Surrogate-model predictions

estimated r2SCAN+rVV10 gives cubic NiMnSb(110)/hexagonal InGaO₃(0001) (remark: this method failed a lab check: work of separation) a work per unit area to separate the interface into two free surfaces of 1.8 J/m2.